a-W₀.₃₃Ni₀.₁₃B₀.₅₄ was studied in ML-DFT (r2SCAN) (remark: a learned potential made the glass; the modulus is about 15% above a fully relaxed glass's), where its E-modulus equals 269 GPa.

Within ML-r²SCAN+rVV10 with HSE06 band edges, a film of GaP(110) on NaTmS₂(101̄4) (remark: 4f levels left out) is found to have a barrier height for holes going from GaP to NaTmS₂ of 1.2 eV.

Within ML-r²SCAN+U, the (221) Al₂MoO₆ surface (space group C2/c) is found to have a surface energy σ of 0.9 J m⁻².

K3IBrCl (space group P21/m) was studied in ML-r²SCAN+rVV10, quasi-harmonic to first order, where its direction-averaged linear expansion coefficient α_L(300 K) computed with the r2SCAN functional equals 32 ppm/°C.

PdHf₃ (space group P4/nmm) was studied in ML-DFT (r2SCAN), where its modulus of elasticity in shear equals 53 GPa.

Within ML-DFT (r2SCAN), Y₄InAs₅ (space group P2₁/c) is found to have a predicted VBM–CBM gap of 0.0 eV.

Within an ML model of a learned potential, amorphous yttrium silicon oxynitride (Si/(Y+Si) = 0.47, N/(N+O) = 0.26) is found to have a density of 4.2 g/cc.

BaCdAs₂O₅ (space group P2₁/c) (at 300 K) was studied in ML-r²SCAN+U, where its isotopically pure κ_ph equals 1.4 W m⁻¹ K⁻¹.

Within ML-DFT (r2SCAN), amorphous C65La35 oxide (remark: a learned potential made the glass) is found to have a predicted band gap (tail states included) of 4.3 eV.

An Al monovacancy in spinel HgAl₂S₄ (in the growth that favours it most) was studied in ML-r²SCAN+rVV10 with HSE06 band edges (remark: further charges may be stable), where its formation energy ΔE_f with the Fermi level at the center of the bandgap equals 2.4 eV.

Within ML-DFT (r2SCAN), the (021) Zr₃NbC₄ surface (space group Cmmm) is found to have a surface energy σ of 1.7 J m⁻².

Within ML-r²SCAN+rVV10, bilayer Al2SeS (remark: this method failed a lab check) is found to have a separation work of 0.23 J m⁻².

CaGaP2 (space group I-4m2) was studied in ML-DFT (r2SCAN), where its formation enthalpy equals -0.7 eV atom⁻¹.

a-Si₀.₀₃Te₀.₆₉Se₀.₂₈ was studied in ML-r²SCAN+rVV10 (remark: a learned potential made the glass), where its density equals 5.3 g/cc.

Li₂CoW₂O₈ (space group P321) was studied in ML-r²SCAN+U, where its modulus of elasticity in shear equals 55 GPa.

ZrIrZnAl (space group P2/m) was studied in ML-DFT (r2SCAN) (remark: without LO-TO splitting), where its highest-frequency Γ mode without LO–TO splitting equals 321 cm^-1.

Within ML-DFT (r2SCAN), TiPt8 on GaSb(001) is found to have an interfacial energy γ of -0.2 J m⁻².

Within ML-DFT (r2SCAN), the (001) AgHf₂O₄F surface (space group Cmcm) is found to have an E_vac − E_VBM of 6.1 eV.

Within an ML model of a dielectric-dependent hybrid + spin-orbit coupling, the β-Ga₂O₃/β-(AlₓGa₁₋ₓ)₂O₃ (x = 0.625) interface on a (001) β-Al₀.₂₅Ga₁.₇₅O₃ substrate (remark: this method failed a lab check) is found to have a barrier height for holes going from β-Ga₂O₃ to β-Al₁.₂₅Ga₀.₇₅O₃ of 0.2 eV.

Within ML-DFT (r2SCAN), Lu6Nb2Al5C5 (space group P4/mmm) is found to have a modulus of elasticity in shear of 89 GPa.

a-Ge₀.₅₆Zr₀.₂₇Ta₀.₁₇O₂.₀₈ was studied in ML-r²SCAN+rVV10 (remark: a learned potential made the glass), where its formation energy per atom equals -2.5 eV atom⁻¹.

Within ML-r²SCAN with HSE06 band edges, Sb on Sn's site in Na3Sn2BrF6 (space group R-3c) (remark: further charges may be stable) is found to have a (+1/0) thermodynamic transition level above the valence band edge of 2.9 eV.

Ta₄N (space group C2/m) was studied in ML-DFT (r2SCAN), where its formation enthalpy equals -0.6 eV atom⁻¹.

Mg migration by the vacancy mechanism in Mg8TeSe7 (space group F-43m) (charge: 2, path: the easiest) was studied in ML-HSE06 on a learned potential's paths, where its E_mig equals 0.8 eV.